All results below come from a machine-learned surrogate that estimates what the named method would give; none is a calculation or measurement. Some random noise has been added.

If ML-estimated r2SCAN is used for W(110) on S-ended Ti2SC(0001) (211 MAX structure) with C impurities at 1.0e15 cm⁻² between them (remark: not checked against measurements), the resulting work of separation is 0.74 J/m2.
Result for the nearest-neighbour pair of H at an interstitial site and Ni at an interstitial site in silicon, ML-estimated HSE06 level, neutral binding energy (referenced to the two isolated neutral defects, positive if pairing is favoured): 1.3 eV.
Checked the ML-estimated HSE06 total complex binding energy (summed formation energies of the neutral constituents minus that of the neutral cluster) for the dopant-decorated vacancy Be2GeV in Si (Fd-3m) and got 3.9 eV.
ML-estimated HSE06 | one Ti atom in place of a host Si atom directly beside interstitial Cu in hafnon, HfSiO4 | pair binding energy (energy of the isolated neutral defects minus that of the neutral pair) | 1.2 eV
The short answer is that the ML-estimated HSE06 pair binding energy (neutral charge states, negative if unbound) for the first-neighbour pair formed by the Fe interstitial and the Cu interstitial in Ge is 1.3 eV.
According to ML-estimated r2SCAN, the work of separation after relaxation for Al3Sc(111) deposited over H at 0.65 monolayer coverage on VSi-ended A15-type V3Si(001) (remark: not checked against measurements) equals about 1.5 J/m2.
With the ML-estimated HSE06 functional, the overall cluster binding energy (all species neutral, positive when more stable than the fully separated parts) for the vacancy-centred In3AlV cluster in Ge (Fd-3m) works out to about 3.45 eV.
The ML-estimated r2SCAN+rVV10 prediction for the work of separation of Pb(111) on NaCl(110) (rock salt structure) with B at 3.7 atoms per nm² trapped beneath the film (remark: this method failed a lab check: a work of adhesion's change between two substrates) is 0.2 J/m2.
